A fitted model's guesses (not simulated directly)

ThSiSe4(100) surface (space group I41/amd, No. 141)
functional: ML-r²SCAN
ionization potential (IP): 6.1 eV

Sr6YSc(BO3)6(14-50) surface (space group R-3, No. 148)
functional: ML-r²SCAN
surface energy γ: 1.1 J/m^2

Zn3Se2S (space group Cc, No. 9)
functional: ML-HSE06 with spin-orbit coupling where it matters, over all directions
CBM effective mass: 0.16 m₀

RaCuInS3(010) surface (space group Pmn21, No. 31)
functional: ML-r2SCAN+rVV10
surface energy γ: 0.5 J/m^2

Ag3FS2 (space group R32, No. 155)
functional: ML-r²SCAN
remark: without LO-TO splitting
ω_max(Γ): 360 1/cm

Mg(0001) on Sr2TiO4(001) (K2NiF4 structure)
functional: ML-r2SCAN+rVV10
remark: this method failed a lab check
work of separation W_sep: 0.8 J/m^2

Tl9PoI2Cl5 (space group Imm2, No. 44)
functional: ML-HSE
estimated electronic band gap: 1.6 eV

Mg (space group I4/mmm, No. 139), dilute Cu impurity
functional: ML-r²SCAN
solution energy E_sol (elemental solute reference): 0.3 eV

InGa6AgI6 (space group Pbcn, No. 60)
functional: ML-r2SCAN+rVV10
CBM effective mass: 0.3 m₀

HfSc3 (space group P63/mmc, No. 194)
functional: ML-r²SCAN
ω_p: 2.7 eV

YCuO2 (space group R-3m, No. 166), hafnium dopant on an yttrium site
functional: ML-r2SCAN with HSE06 band edges
remark: further charges may be stable
(0/-) acceptor level above the valence band: 3.2 eV

LaBi3Se6 (space group P21/m, No. 11), lead dopant on a bismuth site
functional: ML-HSE
remark: further charges may be stable
(0/-) acceptor level above the valence band: 0.1 eV

ScGa6Pd2Ru6 (space group C2, No. 5)
functional: ML-r²SCAN
shear modulus: 85 GPa

Sr2CaBeCl2F6 (space group P4/nmm, No. 129)
functional: ML-r²SCAN
electronic dielectric constant: 2.5

Sr6AlIr2O12(100) surface (space group P-4m2, No. 115)
functional: ML-RPBE
CH3 adsorption energy (RPBE): 0.3 eV

RaBi7Zr6O24 (space group P1, No. 1)
functional: ML-r²SCAN
hole eff. mass: 5 m₀